Estimates for ideal, clean interfaces

crystal	method	remark	work of separation [J/m²]
rhombohedral RbHoS$_2$ (11$\bar{2}$0) grown on rhombohedral KNdTe$_2$ (0001)	ML-r2SCAN+rVV10	-	0.4
tetragonal Ba$_2$OTe (001) grown on hexagonal SrIn$_2$P$_2$ (0001)	ML-r2SCAN+rVV10	-	0.7
cubic AlP (100) grown on orthorhombic Bi$_2$MoO$_6$ (100)	ML-r2SCAN+rVV10	-	1.7
cubic ThRh$_3$ (111) grown on cubic Ba$_2$MgWO$_6$ (111)	ML-r2SCAN+rVV10	this method failed a lab check: work of separation	2.1